Within ML-r²SCAN, Zr3Ni2Bi3As3O16 (Pca21) is found to have a bulk modulus B of 77 GPa.
Within ML-r²SCAN, Nb2SbSi (Ama2) is found to have a bulk modulus B of 153 GPa.
Within ML-r²SCAN, CaLaZnIn (F-43m) is found to have a bulk modulus B of 44 GPa.
Within ML-r²SCAN, Ca5Ni4Pd (P4/mmm) is found to have a bulk modulus B of 53 GPa.
Within ML-r²SCAN, AsMoV (Pnma) is found to have a bulk modulus B of 199 GPa.
Cr2OsZnCl (Amm2) was studied in ML-r²SCAN, where its bulk modulus B equals 61 GPa.
Within ML-r²SCAN, SrY7 (Immm) is found to have a bulk modulus B of 34 GPa.
Within ML-r²SCAN, Sb2Sc2Zn3 (C2/m) is found to have a bulk modulus B of 73 GPa.
Within ML-r²SCAN, Ba7CaAl8B8O32 (P42) is found to have a bulk modulus B of 93 GPa.
Within ML-r²SCAN+U, Fr2Na3Mn3Co4F24 (P4/n) is found to have a bulk modulus B of 48 GPa.
Within ML-r²SCAN+rVV10, La3Y2ScTe6 (C2/m) is found to have a bulk modulus B of 64 GPa.
Au4Ba2Bi5Sr7 (C2/m) was studied in ML-r²SCAN+rVV10, where its bulk modulus B equals 34 GPa.
CGd6Mg2O (Fm-3m) was studied in ML-r²SCAN, where its bulk modulus B equals 63 GPa.
AuFr2 (P-3m1) was studied in ML-r²SCAN+rVV10, where its bulk modulus B equals 9 GPa.
Within ML-r²SCAN, SrAs3Si2 (P6/mmm) is found to have a bulk modulus B of 54 GPa.
Within ML-r²SCAN, BaMn8P24Pt (P2_1/m) is found to have a bulk modulus B of 101 GPa.